Surrogate-model predictions

At the ML-predicted r2SCAN+rVV10 level, Ba3P14(010) (P21/c) on RbLaS2(10-11) (R-3m) shows a work of separation of 0.4 J/m². According to ML-predicted r2SCAN+rVV10, diiron boride (001) (I4/mcm) on zirconium disilicide (010) (Cmcm) has a work of separation of 5.1 J/m². According to ML-predicted r2SCAN+rVV10, Ba5Ta4O15(0001) (P-3m1) on terbium phosphate (110) (I41/amd) has a work of separation of 0.8 J/m². At the ML-predicted r2SCAN+rVV10 level, nickel carbide (10-14) (R-3c) on HoHg(111) (Pm-3m) shows a work of separation of 3.4 J/m². At the ML-predicted r2SCAN+rVV10 level, Pm-3m TiTc(100) on F-43m ZnS(110) (remark: this method failed a lab check: work of separation) shows a work of separation of 2.3 J/m². According to ML-predicted r2SCAN+rVV10, thulium nitride (100) (Fm-3m) on lead selenide (100) (Fm-3m) has a work of separation of 0.7 J/m². According to ML-predicted r2SCAN+rVV10, Cc Ga2Se3(010) on R-3c LaAlO3(11-20) has a work of separation of 0.9 J/m². At the ML-predicted r2SCAN+rVV10 level, titanium trialuminide (101) (I4/mmm) on lanthanum oxyorthosilicate (10-1) (P21/c) (remark: this method failed a lab check: work of separation) shows a work of separation of 1.4 J/m². According to ML-predicted r2SCAN+rVV10, Pm-3m ErMg(111) on Cmcm Zr3AlN(010) has a work of separation of 3 J/m². At the ML-predicted r2SCAN+rVV10 level, lead(111) (Fm-3m) on BaPdS2(110) (Cmcm) (remark: this method failed a lab check: work of separation) shows a work of separation of 0.5 J/m². At the ML-predicted r2SCAN+rVV10 level, chromium tetraboride (100) (Pnnm) on chrome carbide (001) (Pnma) shows a work of separation of 6.8 J/m². According to ML-predicted r2SCAN+rVV10, chromium(100) (Im-3m) on ThRh3(111) (Pm-3m) has a work of separation of 3.6 J/m². According to ML-predicted r2SCAN+rVV10, strontium hafnate (001) (Pnma) on zinc gallate (110) (Fd-3m) has a work of separation of 2.7 J/m². At the ML-predicted r2SCAN+rVV10 level, iron palladium (101) (P4/mmm) on tungsten(111) (Im-3m) shows a work of separation of 4.5 J/m². According to ML-predicted r2SCAN+rVV10, La(001) on Y2Si2O7(111) (thortveitite structure) (remark: this method failed a lab check: a work of adhesion's change between two substrates) has a work of separation of 1.3 J/m². At the ML-predicted r2SCAN+rVV10 level, hafnium monosilicide (210) (Pnma) on Nb3Si(100) (P42/n) shows a work of separation of 3.7 J/m². According to ML-predicted r2SCAN+rVV10, B-ended yttrium diboride (0001) covered by sodium(110) (remark: this method has passed no lab check, and failed one on pairs that react) has a work of separation of 2.5 J/m². According to ML-predicted r2SCAN+rVV10, Fm-3m TiC(100) on Cmcm CaPtO3(011) (remark: this method failed a lab check: work of separation) has a work of separation of 2.6 J/m². At the ML-predicted r2SCAN+rVV10 level, lead titanate (100) (P4mm) on RuGa2(010) (Fddd) shows a work of separation of 1.2 J/m². At the ML-predicted r2SCAN+rVV10 level, triiron silicide (111) (Fm-3m) on potassium tetrachloropalladate(II) (100) (P4/mmm) (remark: this method failed a lab check: work of separation) shows a work of separation of 1 J/m². At the ML-predicted r2SCAN+rVV10 level, carbon(0001) (P63/mmc) on Ti3InN(111) (Pm-3m) shows a work of separation of 1.5 J/m². According to ML-predicted r2SCAN+rVV10, VRh3(100) (Pm-3m) on copper(111) (Fm-3m) has a work of separation of 4.1 J/m². At the ML-predicted r2SCAN+rVV10 level, Pm-3m BaZrO3(100) on I-4 Cu2ZnGeTe4(001) shows a work of separation of 1.1 J/m². At the ML-predicted r2SCAN+rVV10 level, Im-3m Ta(110) on P-6m2 ZrTe(11-20) shows a work of separation of 2.6 J/m².